crystal	space group	system	functional	remark	result
FeGaO4	P21/m	-	ML-r2SCAN+rVV10	-	bulk modulus B 165 GPa
interface of Al0.6875Ga0.3125As with Al0.375Ga0.625As, pseudomorphic on GaAs(001)	-	-	ML-HSE06 with spin–orbit coupling	this method failed a lab check	valence band offset ΔEv (positive if lower in Al0.375Ga0.625As) -0.18 eV
amorphous Al68Si32 oxynitride with 11% N	-	-	ML-r2SCAN+rVV10	a learned potential made the glass	formation energy relative to the pure elements -2.88 eV per atom
TiO2-SnO2-Bi2O3-Ga2O3 glass (40 mol% SnO2, 4.9 mol% Bi2O3 and 3.2 mol% Ga2O3, balance TiO2)	-	-	ML-r2SCAN meta-GGA	a learned potential made the glass	DC dielectric constant 21.1
La6Mg23Ru	Fm-3m	Mg migration by the interstitial mechanism, path: the easiest	ML-r2SCAN on a learned potential's paths	-	Em 0.37 eV
Si0.56Y0.33Al0.11O1.23N0.37 glass	-	-	ML-r2SCAN meta-GGA	a learned potential made the glass	energy of formation (E_form) -2.77 eV per atom
Rb2Mn3Se4	Ibam	-	ML-HSE06 hybrid DFT	-	optical dielectric constant 4.52
Sm3Zn2Si3	Cmcm	-	ML-r2SCAN meta-GGA	-	E_form -0.69 eV per atom
interface of In0.625Al0.1875Ga0.1875As with In0.375Al0.625As0.5625Sb0.4375, pseudomorphic on GaSb(001)	-	-	ML-HSE06 with spin–orbit coupling	this method failed a lab check	valence band offset ΔEv (positive if lower in In0.375Al0.625As0.5625Sb0.4375) -0.06 eV
Sc2Rh3In (11-20) surface	P-3m1	-	ML-RPBE	-	H adsorption energy (RPBE) -0.68 eV
La4GaN2	Cmcm	-	ML-r2SCAN meta-GGA	-	plasma frequency 2.38 eV
Mo3TaNi4B4	Pmn21	-	ML-r2SCAN meta-GGA	-	E_form -0.49 eV per atom